Calculated results with some random noise added

Task: estimate the approximate HSE06 hybrid DFT result for Ga on Mg's site next to Ga on Mg's site in MgO (space group Fm-3m).
Answer: complex binding energy (Fermi level in the middle of the gap, energy cost of separating the pair) -0.22 eV

Q: What does approximate HSE06 hybrid DFT give for the O$_\text{i}$–Hf$_\text{Al}$ complex in sapphire (Al$_2$O$_3$) (remark: the host may rearrange around Hf_Al–O_i(-2); the host may rearrange around Hf_Al–O_i(-3); at or just beyond a band edge in HSE06)?
A: The triple acceptor level (3−/2−) below E$_c$ is 0.03 eV.

Task: estimate the approximate HSE06 hybrid DFT result for N on O's site next to Si on Hf's site in HfO2 (space group Pca21) (remark: some electrons of N_O–Si_Hf(-2) may be the host's own).
Answer: complex binding energy ((N$_\text{O}$–Si$_\text{Hf}$)$^{2-}$ formed from N$_\text{O}^{1-}$ + Si$_\text{Hf}^{1-}$, energy cost of separating the pair) 0.34 eV

Q: What does approximate HSE06 hybrid DFT give for the Mg$_\text{C}$–Be$_\text{C}$ complex in C (space group Fd-3m)?
A: The acceptor level (1−/0) above E$_v$ is 2.6 eV.

Q: What does approximate HSE06 hybrid DFT give for the H$_\text{i}$–K$_\text{Sn}$ complex in tetragonal SnO?
A: The complex binding energy ((K$_\text{Sn}$–H$_\text{i}$)$^{0}$ formed from K$_\text{Sn}^{1-}$ + H$_\text{i}^{1+}$, energy cost of separating the pair) is 0.06 eV.

Q: What does approximate HSE06 hybrid DFT give for the Si$_\text{In}$–Mg$_\text{In}$ complex in bixbyite In$_2$O$_3$ (remark: the host may rearrange around Mg_In–Si_In(+2); the host may rearrange around Mg_In(+1))?
A: The complex binding energy (Fermi level at the host's own trapped hole's level, energy cost of separating the pair) is 0.52 eV.

Task: estimate the approximate HSE06 hybrid DFT result for Ga on Zr's site next to Mg on Zr's site in monoclinic ZrO2 (space group P21/c) (remark: the host may rearrange around Ga_Zr–Mg_Zr(-1)).
Answer: complex binding energy ((Ga$_\text{Zr}$–Mg$_\text{Zr}$)$^{1-}$ formed from Ga$_\text{Zr}^{1-}$ + Mg$_\text{Zr}^{0}$, energy cost of separating the pair) 0.98 eV

Q: What does approximate HSE06 hybrid DFT give for the H$_\text{i}$–C$_\text{Si}$ complex in 3C-SiC (space group F-43m)?
A: The complex binding energy ((C$_\text{Si}$–H$_\text{i}$)$^{0}$ formed from C$_\text{Si}^{0}$ + H$_\text{i}^{1+}$ + e⁻, energy cost of separating the pair) is 2.29 eV.

Q: What does approximate HSE06 hybrid DFT give for the F$_\text{i}$–Y$_\text{Ca}$ complex in alpha-CaF$_2$ (remark: the host may rearrange around F_i(+1))?
A: The complex binding energy (Fermi level at the host's own trapped hole's level, energy cost of separating the pair) is -0.29 eV.

Task: estimate the approximate HSE06 hybrid DFT result for Ca on Ga's site next to Li on Ga's site in wurtzite GaN (space group P63mc) (remark: the host may rearrange around Ca_Ga–Li_Ga(0)).
Answer: complex binding energy ((Ca$_\text{Ga}$–Li$_\text{Ga}$)$^{0}$ formed from Ca$_\text{Ga}^{0}$ + Li$_\text{Ga}^{0}$, energy cost of separating the pair) 1.88 eV

Task: estimate the approximate HSE06 hybrid DFT result for B on N's site next to C on N's site in h-BN (space group P63/mmc) (remark: B_N–C_N(-3) may not be converged).
Answer: complex binding energy (Fermi level at the conduction band minimum, energy cost of separating the pair) -1.35 eV

Q: What does approximate HSE06 hybrid DFT give for the Sn$_\text{Si}$–C$_\text{O}$ complex in alpha-quartz SiO$_2$ (space group P3$_2$21)?
A: The complex binding energy ((C$_\text{O}$–Sn$_\text{Si}$)$^{1-}$ formed from C$_\text{O}^{1-}$ + Sn$_\text{Si}^{0}$, energy cost of separating the pair) is 1.17 eV.

Q: What does approximate HSE06 hybrid DFT give for Hf on Al's site next to a vacancy of O in rhombohedral LaAlO3 (space group R-3c)?
A: The triple donor level (2+/3+) above E$_v$ is 2.84 eV.

Q: What does approximate HSE06 hybrid DFT give for Al on Zn's site next to a vacancy of In in InGaZnO4 (space group P2/m) (an ordered alloy) (remark: Al_Zn–v_In can rearrange into a lower defect)?
A: The double acceptor level (2−/1−) above E$_v$ is 1.33 eV.

Q: What does approximate HSE06 hybrid DFT give for the Li$_\text{i}$–S$_\text{O}$ complex in beta-Ga$_2$O$_3$?
A: The transition level (1+/3+) above E$_v$ is 0.97 eV.

Task: estimate the approximate HSE06 hybrid DFT result for the Si$_\text{La}$–Ge$_\text{La}$ complex in A-type La$_2$O$_3$.
Answer: complex binding energy ((Ge$_\text{La}$–Si$_\text{La}$)$^{2-}$ formed from Ge$_\text{La}^{3-}$ + Si$_\text{La}^{1+}$, energy cost of separating the pair) 0.93 eV